Learned estimates of DFT results for possibly hypothetical materials (not calculations).

We ran ML-DD-RSH-CAM on a hydrogen interstitial defect (H_i) in rubidium platinocyanide [Imma] (remark: further charges may be stable) and found that its E(+1/0) - E_VBM is 3.87 eV.
When Hg and Te on each other's sites in HgIn2Te4 [I-4] (charge: 0) is calculated with ML-r2SCAN+rVV10, the defect formation energy E_form of a closely spaced antisite pair is 2.47 eV.
When Os9Zr2Sc [P321] is calculated with ML-r²SCAN, the ΔH_f is -0.18 eV atom⁻¹.
When a hydrogen interstitial defect (H_i) in lithium aluminum nitride [Cmce] is calculated with an ML model of the study of a defect (r2SCAN+rVV10, against HSE06's band edges) (remark: further charges may be stable), the defect formation energy E_f (E_F at midgap, most favorable chemical potentials) is 1.59 eV.
When a (221) slab of Zn12In2Si2MoO23 [Fm-3m] is calculated with ML-r²SCAN, the E_surf is 1.00 J/m^2.
We ran ML-r²SCAN on Ca5Ni2Y [I4/mcm] and found that its rigidity modulus is 14.3 GPa.
We ran ML-r2SCAN with HSE06 band edges on Li on La's site in Li6LaAs3 [P63mc] (in the growth that favours it most) (remark: further charges may be stable) and found that its defect formation energy at mid-gap is 1.06 eV.
When the AuSn/Ge (111) interface is calculated with ML-r2SCAN with HSE06 band edges (remark: this method failed a lab check), the φ_Bn is 0.68 eV.